Task: estimate the ML-r²SCAN+rVV10 shifted to the HSE06 gap result for BaCsPuS3 in Cmcm, no. 63.
Answer: ideal solar cell efficiency for a 0.5 μm thick absorber with direct absorption only 14.4 %

Q: What does ML-r²SCAN shifted to the HSE06 gap give for Ce2SnN4 in Pbam?
A: The ideal solar cell efficiency for a 0.5 μm thick absorber with direct absorption only is 18.7 %.

Q: What does ML-r²SCAN shifted to the HSE06 gap+SOC give for FITl in I4/mmm, no. 139?
A: The ideal solar cell efficiency for a 0.5 μm thick absorber with direct absorption only is 11.4 %.

Task: estimate the ML-r²SCAN shifted to the HSE06 gap result for Lu12NO41PZr11 in Cm, no. 8.
Answer: ideal solar cell efficiency for a 0.5 μm thick absorber with direct absorption only 0.1 %

Task: estimate the ML-r²SCAN shifted to the HSE06 gap result for PbSr2 in Pnma, no. 62.
Answer: ideal solar cell efficiency for a 0.5 μm thick absorber with direct absorption only 7.6 %

Q: What does ML-r²SCAN+rVV10 shifted to the HSE06 gap give for GeIn4Se8 in P-4, no. 81?
A: The ideal solar cell efficiency for a 0.5 μm thick absorber with direct absorption only is 23.2 %.

Q: What does ML-r²SCAN shifted to the HSE06 gap give for Al4CaO8Zn in C222, no. 21?
A: The ideal solar cell efficiency for a 0.5 μm thick absorber with direct absorption only is 0.0 %.

Task: estimate the ML-r²SCAN shifted to the HSE06 gap result for F5LaSn in Immm, no. 71.
Answer: ideal solar cell efficiency for a 0.5 μm thick absorber with direct absorption only 0.0 %